{"compound": "amorphous Pb56Al38Pt6 oxynitride with 50% N", "method": "ML-r2SCAN+rVV10", "remark": "a learned potential made the glass", "mass density (ρ) [g cm⁻³]": 6.60}
{"compound": "film of Pt₂Si(112) [I4/mmm] on Rb₂TeCl₆(111) [Fm3̄m]", "method": "ML-r2SCAN+rVV10", "remark": "this method failed a lab check", "work of separation per unit area [J m-2]": 0.38}
{"compound": "KCr₄O₃", "space_group": "P4/mmm", "method": "ML-r2SCAN+rVV10", "predicted bandgap [eV]": 0.00}
{"compound": "SmZn₂AsPdAu₁₀", "space_group": "R3̄m", "method": "ML-r2SCAN", "remark": "4f levels left out", "predicted bandgap [eV]": 0.00}
{"compound": "HfSc6Ge14S39", "space_group": "P21/m", "method": "ML-r2SCAN", "remark": "without LO-TO splitting", "highest Γ-point phonon frequency [cm-1]": 459}
{"compound": "GaAs0.5625Sb0.4375/In0.8125Ga0.1875As0.25P0.75 on GaAs(001)", "method": "ML-HSE06 + SOC", "remark": "this method failed a lab check", "conduction band offset (In₀.₈₁₂₅Ga₀.₁₈₇₅As₀.₂₅P₀.₇₅ relative to GaAs₀.₅₆₂₅Sb₀.₄₃₇₅) [eV]": -0.34}
{"compound": "GaN channel with an a-Hf₀.₇Zr₀.₃O₂ dielectric", "method": "ML-r2SCAN with hybrid band edges", "remark": "a learned potential made the glass; this method failed a lab check", "electron tunneling barrier [eV]": 1.67}
{"compound": "TiFe2", "space_group": "I41/amd", "system": "(114) surface", "method": "ML-r2SCAN", "work function [eV]": 4.36}
{"compound": "Mg", "space_group": "Fm-3m", "system": "(110) surface", "method": "ML-r2SCAN", "H adsorption energy (r2SCAN) [eV]": -0.21}
{"compound": "SrPdZn₂", "space_group": "R3̄m", "method": "ML-r2SCAN", "shear modulus [GPa]": 20.7}
{"compound": "monoclinic GdAl₃(BO₃)₄", "space_group": "C2", "system": "interchange of one Al atom and one B atom, charge: 0", "method": "ML-r2SCAN", "swap energy ΔE_swap for two nearby atoms [eV]": 2.46}
{"compound": "MgIn₃AsSe₄", "space_group": "R3m", "method": "ML-r2SCAN+rVV10", "Tr(κL)/3 of the isotopically pure material at 300 K (BTE, r2SCAN functional) [W/(m K)]": 6.4}